Approximate values from a learned model for materials that may not exist (not simulated directly):

## calcium magnesium silicide CaMgSi (#62), (001) surface plane, from the bulk band edges
ML-r²SCAN results
EA: 2.29 eV